The following values are all machine-learning estimates of the named functional's results, rather than calculations or measurements. Some random noise has been added.

Next is the N–Na complex (N_Si–Naᵢ) in Si, where estimated HSE06 puts the binding energy for neutral pair from neutral constituents (positive means attraction) at about 1.4 eV.
Density functional theory with estimated r2SCAN puts the bulk-to-interface transfer energy (dopant energy at the best interface site minus that in the semiconductor) for an interstitial B atom at an interface site in the Cr/Si (111) stack (remark: an idealized interface) at -3.0 eV.
The estimated r2SCAN+rVV10 prediction for the relaxed separation work (lower of the values for leaving the impurity on the film or on the substrate) of the AgMg (110)/N-terminated Ta<sub>2</sub>N (11-21) boundary decorated with a sheet density of 1.1e15 Cl atoms per cm² (remark: this method has passed no lab check, and failed one on pairs that react) is 0.5 J/m².
The estimated r2SCAN number for the dopant segregation energy (positive if the dopant prefers the semiconductor interior to every interface site) of a single Fe interstitial where V<sub>4</sub>As<sub>3</sub> meets Si (111) (remark: an idealized interface) is -2.0 eV.
For a substitutional Ga atom at the junction of a-Y<sub>2</sub>Zr<sub>2</sub>O<sub>7</sub> and Si<sub>3</sub>Ge (001) (remark: an idealized interface; a learned potential made the glass), the estimated r2SCAN energy of segregation (dopant at the optimal interface site minus dopant in the semiconductor) is about -0.3 eV.
We consider a vacancy decorated with three Si on adjacent substitutional sites in diamond-cubic Ge with an extra Ru atom between lattice sites attached, for which the estimated HSE06 attachment energy (one extra neutral interstitial joining a neutral cluster, positive if bound) is about 5.0 eV.
This section concerns a defect pair of the N interstitial and vanadium substituting for Si in zinc-blende Si0.5Ge0.5 (ordered arrangement of the alloy atoms), whose pair binding energy for neutral defects (isolated defects minus complex) in estimated HSE06 is about 2.6 eV.
The short answer is that the estimated HSE06 total cluster binding energy for a cluster of one N and three Bi substituted next to a vacancy in diamond-cubic Ge (remark: all defects neutral) is about 6.2 eV.
The value we adopt for the estimated HSE06 E_bind (neutral pair from neutral constituents, isolated defects minus complex) of platinum in an interstitial position next to phosphorus substituting for hafnium in HfZrO4 (HZO) (#7, an ordered alloy) is 3.7 eV.
